## LaCo9In4 (space group I4/mcm, #140), neutral vacancy on the In sublattice (V_In), In-rich
ML-r²SCAN results
E_form: 1.4 eV

## K3Li9Zn3Se14 (space group C2/c, #15), neutral vacancy on the Zn sublattice (V_Zn), Zn-rich
ML-r2SCAN+rVV10 results
E_form: 2.5 eV

## LiFeGeO4 (space group R3, #146), neutral vacancy on the Li sublattice (V_Li), Li-rich
ML-r²SCAN results
E_form: 5.5 eV

## K2HfSe3 (space group Cmcm, #63), neutral vacancy on the Se sublattice (V_Se), Se-rich
ML-r2SCAN+rVV10 results
E_form: 4.0 eV